ML-r²SCAN with HSE06's shift predicts that amorphous Ge35Se33Te32 (remark: a learned potential made the glass; this method failed a lab check) has a predicted Tauc gap of 0.81 eV.

ML-r²SCAN+rVV10 with HSE06 band edges predicts that Ni3Sn4(001) (C2/m)/Cs2SnCl6(100) (Fm-3m) (remark: this method failed a lab check) has an electron barrier of 0.72 eV.

ML-r²SCAN+rVV10 gives the Al8GaCoSiRh2(102) surface in Pccm a surface energy of 1.64 J/m2.

ML-r²SCAN+rVV10 gives the (110) surface of NbOF3 in P42/mnm (from the bulk band edges) an ionization energy of 9.90 eV.

ML-r²SCAN with HSE06's shift gives Sr39.6Nb5.9O54.4 glass (remark: a learned potential made the glass; this method failed a lab check) a predicted Tauc gap of 4.12 eV.

ML-r2SCAN gives non-crystalline tungsten-aluminum-niobium-silicon (38 at.% W, 27 at.% Al, 22 at.% Nb and 13 at.% Si) (remark: a learned potential made the glass; the modulus is about 15% above a fully relaxed glass's) a Young's modulus of 187 GPa.

ML-r2SCAN predicts that a single Ti ↔ Y site swap in YTiN2 in Pnma (charge: 0) has an energy to exchange two nearby atoms of 2.45 eV.

ML-r²SCAN+rVV10 gives lutetium-molybdenum-nitrogen-hydrogen glass (63 at.% Lu, 9 at.% Mo, 18 at.% N and 10 at.% H, 1.759 g/cc) (remark: a learned potential made the glass) a formation energy of -0.75 eV/atom.

ML-r2SCAN predicts that the Zr2Mo4CoAl(001) surface in Cm has a surface energy of 2.28 J/m2.

ML-HSE06 gives In(Cd) in Cu2CdGeTe2Se2 in Fmm2 (remark: further charges may be stable) a transition level above valence band (+1/0) of 0.63 eV.

ML-r²SCAN+D3 gives germanium-silicon-selenium-sulfur glass (13 at.% Ge, 14 at.% Si, 48 at.% Se and 25 at.% S) (remark: a learned potential made the glass) a formation energy of -0.29 eV/atom.

ML-r²SCAN and r²SCAN+rVV10 predicts that Rb8SnSb2Te8S in Pm has a static dielectric constant of 8.1.